Surrogate-model predictions

We ran ML-HSE on a vanadium interstitial defect next to a C interstitial in diamond (carbon) and found that its pair binding energy ((C_i–vanadium_i)²⁺ from C_i⁰ + vanadium_i²⁺, positive means attraction) is 3.29 eV.
We ran ML-HSE on the F–B complex (FP–BGa) in 3C-gallium phosphide and found that its pair binding energy (E_F at the CBM, positive means attraction) is 0.57 eV.
We ran ML-predicted HSE on the Cu–Cl complex (CuGa–ClO) in monoclinic gallium oxide and found that its pair binding energy ((Cl_O–Cu_Ga)⁻ from Cl_O⁺ + Cu_Ga²⁻, positive means attraction) is 1.66 eV.
When the Co–Ge complex (Co_i–Ge_Ga) in zinc-blende gallium arsenide (F-43m, No. 216) is calculated with ML-predicted HSE, the pair binding energy (E_F at the CBM, positive means attraction) is -0.18 eV.
We ran ML-estimated HSE on the Be–B complex (BeMg–BMg) in magnesium oxide (Fm-3m, No. 225) and found that its pair binding energy (E_F at the VBM, positive means attraction) is 0.69 eV.
When Ge on O's site next to O on Ge's site in alpha-quartz GeO2 (P3121) is calculated with ML-HSE, the pair binding energy ((Ge_O–O_Ge)⁺ from Ge_O⁺ + O_Ge⁰, positive means attraction) is 5.26 eV.
When the Sr–As complex (SrHf–AsHf) in hafnium oxide (Pca21, No. 29) is calculated with surrogate HSE, the pair binding energy ((As_Hf–Sr_Hf)⁻ from As_Hf⁺ + Sr_Hf²⁻, positive means attraction) is 0.94 eV.
When the Zn–S complex (ZnAl–SO) in theta-alumina is calculated with ML-HSE, the pair binding energy (E_F at midgap, positive means attraction) is 0.42 eV.
When the Ni–As complex (NiGe–AsSi) in zinc-blende SiGe (modeled as an ordered alloy) is calculated with surrogate HSE, the pair binding energy (neutral pair from neutral constituents, positive means attraction) is 1.34 eV.
When Be on Si's site next to P on Hf's site in HfSiO4 (I41/amd) is calculated with surrogate HSE, the pair binding energy (neutral pair from neutral constituents, positive means attraction) is 4.66 eV.
When the Cu–I complex (Cu_i–I_O) in anatase titanium dioxide (I41/amd, No. 141) is calculated with surrogate HSE, the pair binding energy ((I_O–Cu_i)⁷⁺ from I_O⁵⁺ + Cu_i²⁺, positive means attraction) is -1.02 eV.
When the N–B complex (N_i–B_C) in 4H-silicon carbide is calculated with estimated HSE, the pair binding energy ((B_C–N_i)⁻ from B_C⁻ + N_i⁰, positive means attraction) is 0.47 eV.